Estimated by a model fitted to DFT

crystal	case	method	remark	result
bulk 2H-WSe2	Ti_W-V_Se pair	ML-HSE06	shallow levels aren't counted	thermodynamic charge transition level (0/-1) from the valence band 0.21 eV
anatase TiO2	nearest-neighbour pair of the Zr_Ti substitutional defect and substitutional B on the Ti site	ML-estimated HSE06	shallow levels aren't counted	transition level for 0/-1 relative to the VBM 0.95 eV